Estimated by a model fitted to DFT

crystal	system	functional	energy lowering upon pairing, Nb_Hf(+1) + Mn_i(+5) → Nb_Hf–Mn_i(+6) [eV]
ferroelectric orthorhombic HfO2	Nb_Hf-Mn_i pair	surrogate HSE06	-0.38